Estimates, from a fitted model

compound | ML-estimated melting point [kelvin]
KSeHfN, 1655
CdSiSnSe4, 1034
Ir2CoAs, 1514
BrF, 250
Ti2ZnMoH2O7, 1256
Si5H3S [#2], 687
OCd7, 665
CsHoF4, 1220
CoTeSe4, 877
PbBr4, 394
Ag3NdBr6 [#225], 749
BaNd2Te4, 1659
Mn3NiO7, 1546
RbCdAu2Br9, 565
K4Li2Si2O7, 1270
MnMo2O8 [#147], 1077
Eu2SnCu2Se5 [C2/m], 1200
Ba3CrO6, 1512
Mg2TiAl4Si4C, 1362
InFeS3Ag, 1204
Ba3SnTe5, 1370
Cr3.2Pt0.8, 1899
Nb3.8Ge0.2, 2343
EuTbO3, 2458
LiAuS2 [Pna21], 894
SbNi2Ir, 1527
RhBi3, 836
ScW2, 2689
Rh2Au, 1692
Mg2Ir, 1402
MnSn, 1144
Ca2ZnSn2O7, 1891